Estimated by a model fitted to DFT

surrogate r2SCAN+rVV10 predicts that TmAu(111) deposited on monoclinic MoO2(010) has a work of separation of 2.52 J/m².
surrogate r2SCAN+rVV10 gives Ge4As2Te7(0001) deposited on Cs2SnCl6(111) a work of separation of 0.22 J/m².